compound & space group & method & remark & result \\
\hline
La4Nd4TeOsC2 & C2/c & ML-DFT (r2SCAN) & - & enthalpy of formation -0.44 eV atom⁻¹ \\
a-(B2O3)0.413(TiO2)0.413(Bi2O3)0.175 & - & ML-r²SCAN+rVV10 & a learned potential made the glass & energy of formation ΔEf -2.48 eV atom⁻¹ \\